These calculated values have been blurred a little, so none is exact

At the approximate HSE06 level, a silicon divacancy (V(Si)–V(Si)) in 4H-silicon carbide [P6₃mc] (remark: v_Si–v_Si(0) can rearrange into a lower defect; v_Si can rearrange into a lower defect) shows a binding energy (positive if they attract) (v_Si(0) + v_Si(0) → v_Si–v_Si(0)) of 0.61 eV.